Calculated results with some random noise added

A complex of gallium replacing a hafnium atom and tantalum at a hafnium site in Hf0.5Zr0.5O2 in hafnia's polar orthorhombic form, with Hf and Zr in alternate (001) planes was studied in approximate HSE06 (remark: some electrons of Ga_Hf–Ta_Hf(-4) may be the host's own; the host may rearrange around Ga_Hf–Ta_Hf(-4); some electrons of Ta_Hf(-3) may be the host's own), where its energy released by the reaction Ga_Hf(-1) + Ta_Hf(-3) → Ga_Hf–Ta_Hf(-4) equals -0.48 eV.
Within approximate HSE06, Al on Ga's site next to Zn on Ga's site in wurtzite GaN is found to have a binding energy (positive if they attract) (between neutral defects) of -0.02 eV.
Within approximate HSE06, diffusing N interstitials, q = +1 in Si (diamond-cubic) (remark: The lowest form's or the saddle's largest moves, in the smaller cell and then in HSE06, add up to over 0.8 Å, so HSE06's value is less sure) is found to have a migration enthalpy (along [0 1 1]) of 1.57 eV.
Within approximate HSE06, interstitial Zn in the 0 charge state in SiC (4H) is found to have a long-range migration barrier (within the (0 0 1) plane) of 0.8 eV.
A Si_Hf substitution in HfO2 (Pca21) was studied in approximate HSE06, where its 0/-1 charge-state transition energy above the VBM equals 4.69 eV.
Within approximate HSE06, an Y atom occupying a Zr site beside N replacing an O atom in monoclinic ZrO2 (P21/c) (remark: N_O–Y_Zr(+6) has rearranged away from the named sites; the host may rearrange around N_O–Y_Zr(+6); N_O–Y_Zr(+6) may not be converged; the host may rearrange around Y_Zr(+1)) is found to have a Fermi-level-dependent binding energy at the host's own trapped hole's level of 0.95 eV.
Hf on La's site next to N on O's site in A-La2O3 was studied in approximate HSE06, where its binding energy for E_F pinned at the conduction band's bottom equals 0.54 eV.
The Al_Si-B_Si pair in β-Si3N4 was studied in approximate HSE06, where its fixed-charge binding energy (q = -1) equals 0.33 eV.
Zn migration by the interstitial mechanism in C (Fd-3m) (diamond-cubic, charge 0) was studied in approximate r2SCAN (remark: At the lowest form the closed shell isn't the lowest electronic state; In r2SCAN, at the lowest form, the triplet lies only -0.04 eV from the closed shell before it relaxes, and no path was calculated in it), where its activation energy for migration (along [1 0 -1]) equals 1.7 eV.